Estimated by a model fitted to DFT

cubic RbCl (100) grown on scheelite CaWO₄ (101) | estimated r2SCAN+rVV10 | work of separation W_sep 0.54 J m-2
Fm-3m Ir(111) on Pm-3m CsCl(110) | estimated r2SCAN+rVV10 (remark: this method failed a lab check: work of separation) | work of separation W_sep 0.66 J m-2